Machine-learning estimates for possibly hypothetical materials (not simulated directly)

We ran ML-r²SCAN on CuTaO3Br [P2/m] (remark: without LO-TO splitting) and found that its highest-frequency Γ mode without LO–TO splitting is 888 cm⁻¹.
We ran ML-r²SCAN on Sn2Nb3V3O16 [P-1] (remark: without LO-TO splitting) and found that its highest-frequency Γ mode without LO–TO splitting is 847 cm⁻¹.
When Sr4Ti11O26 [P1] is calculated with ML-r²SCAN (remark: without LO-TO splitting), the highest-frequency Γ mode without LO–TO splitting is 865 cm⁻¹.
When NaCu2SbSe4 [I-42m] is calculated with ML-r2SCAN+rVV10 (remark: without LO-TO splitting), the highest-frequency Γ mode without LO–TO splitting is 235 cm⁻¹.
When CoFeSc2AlO7 [P63mc] is calculated with ML-r2SCAN+U (remark: without LO-TO splitting), the highest-frequency Γ mode without LO–TO splitting is 752 cm⁻¹.
When Ca2Nb2O7 [Cmcm] is calculated with ML-r2SCANh (remark: without LO-TO splitting), the highest-frequency Γ mode without LO–TO splitting is 895 cm⁻¹.
When HfScTi3Al3Bi4 [P31m] is calculated with ML-r²SCAN (remark: without LO-TO splitting), the highest-frequency Γ mode without LO–TO splitting is 320 cm⁻¹.
When Rb4ZnTe5 [Ibam] is calculated with ML-r²SCAN (remark: without LO-TO splitting), the highest-frequency Γ mode without LO–TO splitting is 198 cm⁻¹.
We ran ML-r²SCAN on CoCa(HfO3)2 [P21/m] (remark: without LO-TO splitting) and found that its highest-frequency Γ mode without LO–TO splitting is 766 cm⁻¹.
We ran ML-r²SCAN on SrLa2GeO6 [P21/c] (remark: without LO-TO splitting) and found that its highest-frequency Γ mode without LO–TO splitting is 648 cm⁻¹.
We ran ML-r²SCAN on InBiF6 [R-3] (remark: without LO-TO splitting) and found that its highest-frequency Γ mode without LO–TO splitting is 541 cm⁻¹.
When SiGeMo2O8 [I41md] is calculated with ML-r2SCAN+U (remark: without LO-TO splitting), the highest-frequency Γ mode without LO–TO splitting is 860 cm⁻¹.
When Rb4Na2U3Se8S4 [P-1] is calculated with ML-r2SCAN+rVV10 (remark: without LO-TO splitting), the highest-frequency Γ mode without LO–TO splitting is 377 cm⁻¹.
When Rb2AgInF6 [Fm-3m] is calculated with ML-r²SCAN (remark: without LO-TO splitting), the highest-frequency Γ mode without LO–TO splitting is 518 cm⁻¹.
When Y3Sc4Al2 [I41/amd] is calculated with ML-r²SCAN (remark: without LO-TO splitting), the highest-frequency Γ mode without LO–TO splitting is 273 cm⁻¹.
We ran ML-r2SCAN+rVV10 on Mg2SiS4 [I-42m] (remark: without LO-TO splitting) and found that its highest-frequency Γ mode without LO–TO splitting is 509 cm⁻¹.
We ran ML-r²SCAN on Y2TeO6 [P212121] (remark: without LO-TO splitting) and found that its highest-frequency Γ mode without LO–TO splitting is 758 cm⁻¹.
We ran ML-r2SCAN+rVV10 on Cs4Ag6P4PdS16 [P31m] (remark: without LO-TO splitting) and found that its highest-frequency Γ mode without LO–TO splitting is 607 cm⁻¹.
When gallium niobate [I41md] is calculated with ML-r²SCAN (remark: without LO-TO splitting), the highest-frequency Γ mode without LO–TO splitting is 850 cm⁻¹.
When SrPaTaO6 [Pmmm] is calculated with ML-r²SCAN (remark: without LO-TO splitting), the highest-frequency Γ mode without LO–TO splitting is 820 cm⁻¹.
When BaAl6Fe4O20 [P-1] is calculated with ML-r2SCAN+U (remark: without LO-TO splitting), the highest-frequency Γ mode without LO–TO splitting is 863 cm⁻¹.
When Tl2V3O8 [P4bm] is calculated with ML-r2SCAN+U (remark: without LO-TO splitting), the highest-frequency Γ mode without LO–TO splitting is 1001 cm⁻¹.
When La2CaO4 [I4/mmm] is calculated with ML-PBEsol+U (remark: without LO-TO splitting), the highest-frequency Γ mode without LO–TO splitting is 517 cm⁻¹.
When CsBa3Ta2S10 [P21] is calculated with ML-r2SCAN+rVV10 (remark: without LO-TO splitting), the highest-frequency Γ mode without LO–TO splitting is 518 cm⁻¹.
When Zn6In3GaAl2S15 [P31m] is calculated with ML-r²SCAN (remark: without LO-TO splitting), the highest-frequency Γ mode without LO–TO splitting is 482 cm⁻¹.
We ran ML-r2SCAN+rVV10 on potassium thioantimonate [R3c] (remark: without LO-TO splitting) and found that its highest-frequency Γ mode without LO–TO splitting is 384 cm⁻¹.
We ran ML-r²SCAN on Fe5B6 [Cmmm] (remark: without LO-TO splitting) and found that its highest-frequency Γ mode without LO–TO splitting is 913 cm⁻¹.
When SrWON2 [Pna21] is calculated with ML-r2SCANh (remark: without LO-TO splitting), the highest-frequency Γ mode without LO–TO splitting is 1080 cm⁻¹.
We ran ML-r²SCAN on Gd5Cu2Pb3SO3 [P-1] (remark: without LO-TO splitting) and found that its highest-frequency Γ mode without LO–TO splitting is 439 cm⁻¹.
When LaSc2Al9Pb3O21 [P21] is calculated with ML-r²SCAN (remark: without LO-TO splitting), the highest-frequency Γ mode without LO–TO splitting is 931 cm⁻¹.
We ran ML-r2SCAN+rVV10 on ZrSe5 [Cmcm] (remark: without LO-TO splitting) and found that its highest-frequency Γ mode without LO–TO splitting is 311 cm⁻¹.
When TiGa2 [P6222] is calculated with ML-r²SCAN (remark: without LO-TO splitting), the highest-frequency Γ mode without LO–TO splitting is 268 cm⁻¹.